Estimates, from a fitted model

Columns: ML-estimated thermionic work function [electronvolts]; ML-estimated enthalpy of formation [eV/atom]; ML-estimated mean atomic volume [Å³]
Ba2GaSiN [P21/m, No. 11] is 2.50, -0.67, 27
ZrGe is 3.88, -0.92, 18.6
Li0.9Se0.1 is 2.91, -0.42, 19.3
Co0.95Mn0.05 [P63/mmc, No. 194] is 4.86, 0.00, 11.3
As0.99Ge0.01 is 4.74, 0.00, 22
Ge0.94Sb1.06Te4Pb is 5.02, -0.23, 31
SrYb2S4 is 3.82, -2.28, 23
Nb3P2 is 4.15, -0.94, 15.6
LiEu4Ba3I3N6 is 3.42, -1.39, 24
YAl2.84Si0.16 is 4.03, -0.51, 19.3
KSb0.4S2Bi0.6 is 4.24, -0.80, 28
Ti0.9Ni0.1C0.96 [Fm-3m, No. 225] is 4.12, -0.90, 10.2
La0.5Nd0.5B6.09 is 2.68, -0.50, 10.1
TlBi0.5Sb0.5Te2 is 4.75, -0.24, 33
La0.12Sr0.88Ge6 is 3.97, -0.22, 22
Sn0.07Ca0.93S is 3.82, -2.33, 23
HN8 is 5.26, 0.62, 12.2
Ho0.8Gd0.2B4 is 3.54, -0.58, 10.2
NdFeTe3 [P63cm, No. 185] is 4.56, -0.90, 27
Zn1.52Sn0.48N2 is 4.75, -0.12, 12.4
Hf0.99Lu0.01 is 4.00, -0.06, 22
Ti0.92Hf0.08 is 4.10, -0.03, 18.0
La0.25Yb0.75B5.86 [Pm-3m] is 3.08, -0.51, 10.1
SrZnSi is 2.91, -0.45, 24